Estimated by a model fitted to DFT

| Compound | Functional | Remark | Ideal work of separation [J m⁻²] |
|---|---|---|---|
| L12 CuAu3 (100)/tetragonal strontium peroxide (001) stack | ML-predicted r²SCAN+rVV10 | this method failed a lab check: work of separation | 0.8 |
| tetragonal Pd4Se (110)/hexagonal dysprosium (10-10) stack | ML-predicted r²SCAN+rVV10 | - | 4.2 |